Neural-network predictions for materials that may not exist.

With ML-r²SCAN+rVV10, we obtain for two-layer Ti₂AsTe₂ (remark: this method failed a lab check) a work of separation of 0.371 J/m².
With ML-r²SCAN, we obtain for a CrY gate electrode on a-ZrO₂ (remark: a learned potential made the glass; this method failed a lab check) an effective work function of 3.56 eV.
Calculations on antimony replacing tin in Mg₂SnSiAs₄ (I4̄) (under the most favorable growth conditions for the defect) with ML-r²SCAN+rVV10 with HSE06 band edges (remark: further charges may be stable) yield a formation energy with Fermi level in mid gap of 0.83 eV.
Calculations on CuMg₂GaS₄ (I4̄) with ML-r²SCAN yield an estimated band gap of 2.07 eV.